Estimated by a model fitted to DFT

Q: What does estimated r²SCAN+rVV10 give for Cu(111) in contact with ZnF₂(100) (remark: this method has passed no lab check, and failed one on pairs that react)?
A: The ideal work of separation is 0.47 J/m².

Task: estimate the estimated r²SCAN+rVV10 result for P3̄m1 Ti₂O(0001) covered by Pm3̄m VIr₃(111).
Answer: ideal work of separation 6.16 J/m²